Ba2 Li2 Np1 S5 [C2/m, #12], H$_{\mathrm{i}}$, in the growth that favours it most by ML-r2SCAN+rVV10 with HSE06 band edges (remark: further charges may be stable) => E$_{form}$ (E$_F$ at midgap) 1.07 eV
Pb1 S1 [Cmcm, #63], H$_{\mathrm{i}}$ by an ML model of the study of a defect (r2SCAN+rVV10, against HSE06's band edges) (remark: further charges may be stable) => ΔE$_f$ of the defect at midgap under optimal growth conditions for its formation 1.20 eV
Mn1 Se5 Sr2 Zr1 [Cmc2$_1$, #36], V$_{\mathrm{Zr}}$, in the growth that favours it most by ML-r2SCAN+rVV10 with HSE06 band edges (remark: further charges may be stable) => E$_{form}$ (E$_F$ at midgap) 1.83 eV
Bi2 Br1 O4 Sm1 [P4/mmm, #123], Se$_{\mathrm{Br}}$ by an ML model of the study of a defect (r2SCAN, against HSE06's band edges, with one trapped carrier's self-interaction removed) (remark: further charges may be stable) => ΔE$_f$ of the defect at midgap under optimal growth conditions for its formation 0.47 eV
CdV2O6 [C2/m], In on Cd's site, in the growth that favours it most by ML-r2SCAN with HSE06 band edges (remark: further charges may be stable) => E$_{form}$ (E$_F$ at midgap) -0.57 eV
Ca1 O6 V2 [C2/m, #12], La$_{\mathrm{Ca}}$, in the growth that favours it most by ML-r2SCAN with HSE06 band edges (remark: further charges may be stable) => E$_{form}$ (E$_F$ at midgap) -0.16 eV
InF3 [R-3c], interstitial H, in the growth that favours it most by ML-r2SCAN with HSE06 band edges (remark: further charges may be stable) => E$_{form}$ (E$_F$ at midgap) -0.51 eV
Al1 Cu2 Ga1 S2 Se2 [C2, #5], O$_{\mathrm{S}}$, in the growth that favours it most by ML-r2SCAN with HSE06 band edges (remark: further charges may be stable) => E$_{form}$ (E$_F$ at midgap) 1.87 eV
Cl3 Nb1 Se1 [P2/c, #13], S$_{\mathrm{Cl}}$, in the growth that favours it most by ML-r2SCAN+rVV10 with HSE06 band edges (remark: further charges may be stable) => E$_{form}$ (E$_F$ at midgap) 0.76 eV
Cu6 S8 Sn3 Te4 Zn3 [P4$_2$/mmc, #131], H$_{\mathrm{i}}$ by an ML model of the study of a defect (r2SCAN, against HSE06's band edges) (remark: further charges may be stable) => ΔE$_f$ of the defect at midgap under optimal growth conditions for its formation 1.41 eV
Cs1 Nb1 O6 Pu1 [Imma, #74], Pu$_{\mathrm{i}}$, in the growth that favours it most by ML-r2SCAN with HSE06 band edges (remark: further charges may be stable) => E$_{form}$ (E$_F$ at midgap) 0.66 eV
Ag2 Mg1 Se4 Si1 [Pc, #7], V$_{\mathrm{Ag}}$, in the growth that favours it most by ML-r2SCAN+rVV10 with HSE06 band edges (remark: further charges may be stable) => E$_{form}$ (E$_F$ at midgap) 0.01 eV